Surrogate-model predictions

With surrogate r²SCAN+rVV10, we obtain for the Pt2Si3 (10-10) (P63/mmc)/Ta (110) (Im-3m) interface a work of interfacial separation of 3.9 J/m^2.
Calculations on the NbSi2 (0001) (P6222)/Co (111) (Fm-3m) interface with surrogate r²SCAN+rVV10 yield a work of interfacial separation of 4.27 J/m^2.
Calculations on the ScGe2 (010) (Cmcm)/Gd2BiO2 (103) (I4/mmm) interface with surrogate r²SCAN+rVV10 yield a work of interfacial separation of 1.65 J/m^2.
With surrogate r²SCAN+rVV10, we obtain for Mg (0001)/Ta-ended TaN (10−11) (tungsten carbide type) (remark: this method has passed no lab check, and failed one on pairs that react) a work of separation (WoS) of 2.61 J/m^2.
Calculations on the Ag2F (01-11) (P-3m1)/Au (110) (Fm-3m) interface with surrogate r²SCAN+rVV10 yield a work of interfacial separation of 1.66 J/m^2.
Calculations on C2/c SrAl4O7(110) on Cmc21 BaZnF4(110) with surrogate r²SCAN+rVV10 yield a work of interfacial separation of 1.44 J/m^2.
Calculations on the Nb3Pt (111) (Pm-3n)/La (100) (Fm-3m) interface with surrogate r²SCAN+rVV10 yield a work of interfacial separation of 3.22 J/m^2.
With surrogate r²SCAN+rVV10, we obtain for Pnma PtSi(100) on R-3m NaErS2(10-11) (remark: this method failed a lab check: work of separation) a work of interfacial separation of 1.11 J/m^2.
With surrogate r²SCAN+rVV10, we obtain for the Co2MnAl (100) (Fm-3m)/YSi (001) (Cmcm) interface a work of interfacial separation of 2.97 J/m^2.
Calculations on Pnma Pt3Ge2(100) on Pm-3m NdHg(110) with surrogate r²SCAN+rVV10 yield a work of interfacial separation of 3.11 J/m^2.
Calculations on the LaNbO4 (22-1) (C2/c)/K2O (111) (Fm-3m) interface with surrogate r²SCAN+rVV10 yield a work of interfacial separation of 0.31 J/m^2.
Calculations on the BaSnO3 (110) (Pm-3m)/BiFeO3 (11-20) (R3c) interface with surrogate r²SCAN+rVV10 yield a work of interfacial separation of 2.97 J/m^2.
With surrogate r²SCAN+rVV10, we obtain for the TiCoSb (110) (F-43m)/ScAlO3 (100) (Pnma) interface a work of interfacial separation of 1.37 J/m^2.
Calculations on the Ag (111) (Fm-3m)/Ga2AsP (001) (P-4m2) [zincblende (100)] interface with surrogate r²SCAN+rVV10 (remark: this method failed a lab check: work of separation) yield a work of interfacial separation of 1.23 J/m^2.
With surrogate r²SCAN+rVV10, we obtain for Pt3Sn (111)/β-YF3-structured YF3 (001) (remark: this method failed a lab check: a work of adhesion's change between two substrates) a work of separation (WoS) of 0.63 J/m^2.
With surrogate r²SCAN+rVV10, we obtain for the K2Pt (111) (Fm-3m)/LaBr3 (10-10) (P63/m) interface a work of interfacial separation of 0.35 J/m^2.
Calculations on Sr (001)/anti-rutile-structured Ti2N (110) with surrogate r²SCAN+rVV10 (remark: this method has passed no lab check, and failed one on pairs that react) yield a work of separation (WoS) of 1.54 J/m^2.
Calculations on I4/mcm CuAl2(110) on P63/mmc Ti3Al(10-10) with surrogate r²SCAN+rVV10 yield a work of interfacial separation of 3.35 J/m^2.
Calculations on the CoSi2 (110) (Fm-3m)/HfGe2 (021) (Cmcm) interface with surrogate r²SCAN+rVV10 yield a work of interfacial separation of 2.24 J/m^2.
Calculations on the Cu2SnTe3 (010) (Imm2)/SrCl2 (111) (Fm-3m) interface with surrogate r²SCAN+rVV10 (remark: this method failed a lab check: work of separation) yield a work of interfacial separation of 0.22 J/m^2.
Calculations on the NdS (100) (Fm-3m)/Co2MnGa (110) (Fm-3m) interface with surrogate r²SCAN+rVV10 yield a work of interfacial separation of 1.88 J/m^2.
With surrogate r²SCAN+rVV10, we obtain for AgMg (110)/rutile-structured SnO2 (110) (remark: this method failed a lab check: a work of adhesion's change between two substrates) a work of separation (WoS) of 2.01 J/m^2.
With surrogate r²SCAN+rVV10, we obtain for the Sc2Te3 (001) (Fddd)/TlBr (110) (Pm-3m) interface a work of interfacial separation of 0.63 J/m^2.
Calculations on the W (111) (Im-3m)/Ti6Ge5 (011) (Ibam) interface with surrogate r²SCAN+rVV10 yield a work of interfacial separation of 4.42 J/m^2.